Compound, Space group, System, Functional, Remark, Ionization potential [eV]
cadmium aluminum selenide (CdAl2Se4), "I-4, #82", "(100) surface, from the bulk band edges", ML-r2SCAN+rVV10, -, 7.22
KSeO3, P-1, "(001) surface, from the bulk band edges", ML-DFT-HSE06, -, 7.16
manganese indium fluoride (MnInF6), "P-1, #2", "(01-2) surface, from the bulk band edges", ML-DFT-HSE06, -, 9.57
lead oxide (Pb2O3), "R-3, #148", "(10-14) surface, from the bulk band edges", ML-DFT-r2SCAN, -, 5.94
scandium tungsten oxide (ScWO4), "P2/c, #13", "(001) surface, from the bulk band edges", ML-r2SCAN+U, -, 5.03
NASICON-type MnTi4(PO4)6(0001) surface, -, from the bulk band edges, ML-DFT-HSE06, -, 9.12
thallium calcium chloride (TlCa2Cl5), "I4/mcm, #140", "(100) surface, from the bulk band edges", ML-r2SCAN+rVV10, -, 6.93
strontium ruthenium oxide (SrRuO4), "I41/a, #88", "(112) surface, from the bulk band edges", ML-DFT-HSE06, -, 6.59
SrMg(CO3)2, R-3, "(10-14) surface, from the bulk band edges", ML-DFT-HSE06, -, 7.49
Si7ZrO16(001) surface, "P-1, #2", from the bulk band edges, ML-DFT-r2SCAN, -, 8.74
iron arsenide (FeAs4), "P21/c, #14", "(001) surface, from the bulk band edges", ML-DFT-HSE06, -, 5.34
barium nickel fluoride (BaNiF6), "R-3m, #166", "(11-20) surface, from the bulk band edges", ML-r2SCAN+U, -, 9.61
AgMg2AlSe4, I-42m, "(102) surface, from the bulk band edges", ML-DFT-HSE06, -, 6.59
Ir3SbF12(1-10) surface, "P-1, #2", from the bulk band edges, ML-DFT-HSE06, -, 7.15
scandium sulfide (Sc2S3), "P21/m, #11", "(10-2) surface, from the bulk band edges", ML-DFT-HSE06, -, 6.72
KIF4(100) surface, "I4/mcm, #140", from the bulk band edges, ML-DFT-HSE06, -, 7.78
yttrium vanadium tungsten oxide (YV4W7O20), "Pnma, #62", "(011) surface, from the bulk band edges", ML-r2SCAN+U, -, 4.61
calcium praseodymium scandium oxide (CaPr2Sc2O7), "Cmc21, #36", "(100) surface, from the bulk band edges", ML-DFT-HSE06, 4f levels left out, 5.55
MgSc2Tl2Zn2S7(10-2) surface, "P2/m, #10", from the bulk band edges, ML-r2SCAN+rVV10, -, 5.13
K6NiSe4, P63mc, "(11-20) surface, from the bulk band edges", ML-DFT-HSE06, -, 3.15
InSnAsO6(110) surface, "P42nm, #102", from the bulk band edges, ML-DFT-HSE06, -, 8.90
BiAsSe2S(11-20) surface, "R3m, #160", from the bulk band edges, ML-r2SCAN+rVV10, -, 5.18
C12H18N2O4, P21, "(001) surface, from the bulk band edges", ML-DFT-HSE06, -, 6.38
thallium lead chloride (Tl3PbCl5), "P41, #76", "(110) surface, from the bulk band edges", ML-r2SCAN+rVV10, -, 6.27